Surrogate-model predictions

ML-r2SCAN run on HfO2, -1 state of N_O with a neighbouring V_O, polar orthorhombic finished: migration barrier = 2.86 eV
ML-estimated HSE06 run on bixbyite In2O3, Lu occupying one In site as a nearest neighbour of a single Ag atom replacing In finished: binding energy of the pair in charge state -2 = 0.04 eV
ML-HSE06 run on α-quartz SiO2, P on O's site next to interstitial K (remark: shallow levels aren't counted) finished: +2/+1 level relative to the VBM = 1.84 eV
ML-estimated HSE06 run on quartz-type GeO2, W occupying one Ge site immediately neighbouring substitutional W on the Ge site finished: energy released by the reaction W_Ge(0) + W_Ge(0) → W_Ge–W_Ge(0) = 0.64 eV
estimated HSE06 run on α-Al2O3, nearest-neighbor pair of a F atom at an interstitial site and substitutional I on the O sublattice finished: complex binding energy, I_O(+2) + F_i(+1) → I_O–F_i(+3) = 1.18 eV
estimated HSE06 run on bixbyite Y2O3, single P atom replacing Y and Fe occupying one Y site side by side finished: binding energy of the complex formed via Fe_Y(-1) + P_Y(+2) → Fe_Y–P_Y(+1) = 1.12 eV
ML-predicted HSE06 run on Hf0.5Zr0.5O2 in hafnia's polar orthorhombic form, with Hf and Zr in alternate (001) planes, C_Zr-Si_Hf complex (remark: shallow levels aren't counted) finished: E_C − ε(+1/0) = 4.39 eV
ML-estimated HSE06 run on silicon, Mn interstitial paired with the Mn_i defect at nearest-neighbour distance (remark: shallow levels aren't counted) finished: CBM-referenced depth of ε(+1/0) = 0.27 eV